* RbNaTl2Br4 in P2/m, no. 10: ML-r2SCAN+rVV10 energy separation between the two highest valence bands 0.489 eV
* LuAl7O12 in I212121: ML-r2SCAN energy separation between the two highest valence bands 0.011 eV
* Sr4PtBO3N in Imm2, no. 44: ML-r2SCAN+rVV10 energy separation between the two highest valence bands 0.611 eV
* Zn2YTaO6 in Cmm2, no. 35: ML-r2SCAN energy separation between the two highest valence bands 0.064 eV
* CaMgPF in P4/nmm, no. 129: ML-r2SCAN energy separation between the two highest valence bands 0.000 eV
* GaAl2S3 in C2/m, no. 12: ML-r2SCAN+rVV10 energy separation between the two highest valence bands 0.504 eV
* CdPdO2 in P-1: ML-r2SCAN energy separation between the two highest valence bands 0.593 eV
* BaCaTeMoPd2O12 in P312, no. 149: ML-r2SCAN energy separation between the two highest valence bands 0.093 eV
* Ga2In2GeO8 in C2/m, no. 12: ML-r2SCAN energy separation between the two highest valence bands 0.089 eV
* NaHf2NpO6 in P21/c: ML-r2SCAN energy separation between the two highest valence bands 0.000 eV
* Yb2Ti6Sn3O18 in R3, no. 146: ML-r2SCAN energy separation between the two highest valence bands 0.367 eV
* K2PdCl6 in P1, no. 1: ML-r2SCAN+rVV10 energy separation between the two highest valence bands 0.035 eV
* C17H19ClP2O3 in C2: ML-r2SCAN+rVV10 energy separation between the two highest valence bands 0.011 eV
* CsBH3 in P21/c, no. 14: ML-r2SCAN energy separation between the two highest valence bands 0.003 eV
* La3Tb9Re8O36 in P63, no. 173: ML-r2SCAN energy separation between the two highest valence bands 0.006 eV
* RbAuBr2 in R-3m: ML-r2SCAN+rVV10 energy separation between the two highest valence bands 0.001 eV
* AgYS2 in P2/m, no. 10: ML-r2SCAN energy separation between the two highest valence bands 0.070 eV
* BaAu2Te2 in I41/amd: ML-r2SCAN+rVV10 energy separation between the two highest valence bands 0.002 eV
* Na2MgGeTe4 in I-42m: ML-r2SCAN+rVV10 energy separation between the two highest valence bands 0.114 eV
* NiZr3O4F6 in Fm-3m: ML-r2SCAN energy separation between the two highest valence bands 0.058 eV
* Sr3SnI8 in C222, no. 21: ML-r2SCAN+rVV10 energy separation between the two highest valence bands 0.820 eV
* Sb2Ge3O9 in P63/m, no. 176: ML-r2SCAN+rVV10 energy separation between the two highest valence bands 0.487 eV
* Zn9Pb21Se22Cl16 in Pm: ML-r2SCAN+rVV10 energy separation between the two highest valence bands 0.082 eV
* Li2CdI4 in I-4, no. 82: ML-r2SCAN+rVV10 energy separation between the two highest valence bands 0.000 eV
* C2H6AuO2PW2 in P-1, no. 2: ML-r2SCAN+rVV10 energy separation between the two highest valence bands 0.174 eV
* LaInS2 in P63/mmc, no. 194: ML-r2SCAN energy separation between the two highest valence bands 1.039 eV
* SrGa6Ge3O7F18 in R3, no. 146: ML-r2SCAN energy separation between the two highest valence bands 0.003 eV
* P6H13NO4 in P2/c, no. 13: ML-r2SCAN+rVV10 energy separation between the two highest valence bands 0.002 eV
* Rb2U3O8(MoO3)2 in P-1, no. 2: ML-r2SCAN energy separation between the two highest valence bands 0.106 eV
* C17H13NO4Hf in P21, no. 4: ML-r2SCAN+rVV10 energy separation between the two highest valence bands 0.000 eV
* KLi4F5 in P-3c1: ML-r2SCAN energy separation between the two highest valence bands 0.002 eV
* Na4Sn5S12 in P-1, no. 2: ML-r2SCAN+rVV10 energy separation between the two highest valence bands 0.010 eV